Estimates, from a fitted model

ML-estimated lattice constant a [Å]:
hexagonal sodium cobalt bromide (Na3Co2Br9) (P63/mmc): 6.30
cubic cobalt tin germanide (Co16Sn6Ge7) (Fm-3m): 5.34
hexagonal CeAgBi intermetallic (P63mc): 4.81
PrTl (Pm-3m): 3.96
trigonal Fe5Ge6H6O18 (P-3c1): 7.9
Eu2Ga3Te (P63/mmc): 5.12
LuMgFe4 (F-43m): 7.2
tetragonal lutetium iron palladium silicide (LuFe1.88Pd0.12Si2) (I4/mmm): 3.86